Within ML-r2SCAN with HSE06's shift, a-Si–Al–Y–O–N (30.3 at.% Si, 10.7 at.% Al, 1.7 at.% Y, 13.8 at.% O and 43.6 at.% N) (remark: a learned potential made the glass; this method failed a lab check) is found to have an estimated Tauc gap of 4.6 eV.
a-GeSbSeS (atomic ratio Ge:Sb:Se:S = 15:16:63:6) was studied in ML-r2SCAN with HSE06's shift (remark: a learned potential made the glass; this method failed a lab check), where its estimated Tauc gap equals 1.6 eV.
Within ML-r2SCAN with HSE06's shift, amorphous Sb9Ge4Se87 (remark: a learned potential made the glass; this method failed a lab check) is found to have an estimated Tauc gap of 1.4 eV.
a-Zr23.5Ta5.6B4O66.9 was studied in ML-r2SCAN with HSE06's shift (remark: a learned potential made the glass; this method failed a lab check), where its estimated Tauc gap equals 5.0 eV.
a-Al–Ca–Si–In–O–N (26.3 at.% Al, 8.1 at.% Ca, 4.7 at.% Si, 3.4 at.% In, 49 at.% O and 8.6 at.% N) was studied in ML-r2SCAN with HSE06's shift (remark: a learned potential made the glass; this method failed a lab check), where its estimated Tauc gap equals 4.3 eV.
TaInGeSb amorphous alloy (atomic ratio Ta:In:Ge:Sb = 41:35:9:15) was studied in ML-r2SCAN with HSE06's shift (remark: a learned potential made the glass; this method failed a lab check), where its estimated Tauc gap equals 1.7 eV.
Within ML-r2SCAN with HSE06's shift, a-SnGeSe (atomic ratio Sn:Ge:Se = 14:22:64) (remark: a learned potential made the glass; this method failed a lab check) is found to have an estimated Tauc gap of 1.3 eV.
a-Ta–Nb–Zr–O–N (28.6 at.% Ta, 3.9 at.% Nb, 3.2 at.% Zr, 17.4 at.% O and 46.9 at.% N) was studied in ML-r2SCAN with HSE06's shift (remark: a learned potential made the glass; this method failed a lab check), where its estimated Tauc gap equals 2.9 eV.